Read every value below as a machine-learned estimate of what the stated method would give, not as a calculation or measurement. Some random noise has been added.

With exchange and correlation described by ML-estimated HSE06, the pair binding energy (energy of the isolated neutral defects minus that of the neutral pair) for an interstitial Ti atom directly beside a single N atom replacing O in HfO2 (Pca21) is 4.3 eV.
As for one Ni atom in an interstitial position added to a cluster of two N substituted next to a vacancy in Si (Fd-3m), the attachment energy (one extra neutral interstitial joining a neutral cluster, positive if bound) with ML-estimated HSE06 comes out at 1.94 eV.
The ML-estimated r2SCAN prediction for the energy of segregation (dopant at the optimal interface site minus dopant in the semiconductor) of the Sb_Si substitutional defect sitting between the amorphous Zr0.6Tm0.4O1.54N0.17 film and the Si(001) surface (remark: an idealized interface; a learned potential made the glass) is -0.8 eV.
We consider the P_Ge substitutional defect with the B-on-Si substitution as its nearest neighbour in SiGe, ordered as zinc blende (the real alloy is random), for which the ML-estimated HSE06 neutral-pair binding energy is about 1.4 eV.
